# Surrogate-model predictions for possibly hypothetical materials (not simulated directly)

[ML-r²SCAN] Zr5Ga3P (P6_3/mcm): estimated band gap = 0.0 eV
[ML-r2SCAN+rVV10] KTaS4 (C2/c), (010) surface: surface energy = 0.2 J/m²